ML-RPBE predicts that a (0001) slab of Ni3 Si1 Y2 in P6₃/mmc has a ΔE_ads(OH) at the RPBE level of -1.64 eV.

ML-RPBE predicts that a (112̄0) slab of Al1 Pt2 Rh4 Sc1 in R3̄m has a RPBE adsorption energy of N of -0.46 eV.

an ML model of the study of adsorption in HSE06 (starting from r²SCAN's structures) predicts that a (103) slab of Au5 Hg1 Si1 in P4/mmm has a sulfur adsorption energy calculated with the HSE06 hybrid functional of -0.70 eV.

ML-RPBE gives the (116) surface of Mn2Au2Te in I-4m2 a RPBE adsorption energy of O of 0.56 eV.

ML-DFT (r2SCAN) predicts that a (301) slab of Fe1 Rh8 in I4/mmm has a F adsorption energy (r2SCAN) of -0.24 eV.

an ML model of the study of adsorption in HSE06 (starting from r²SCAN's structures) gives a (110) slab of zinc germanium arsenide in I4̄2d a sulfur adsorption energy calculated with the HSE06 hybrid functional of 0.11 eV.

an ML model of the study of adsorption in HSE06 (starting from r²SCAN's structures) gives the (001) surface of Sc2Cr6SiGe3 in Pm a ΔE_ads(CO) at the HSE06 level of -2.35 eV.

ML-DFT (r2SCAN) predicts that the (112) surface of MgCu6P2 in P4/mmm has an O adsorption energy (r2SCAN) of -0.14 eV.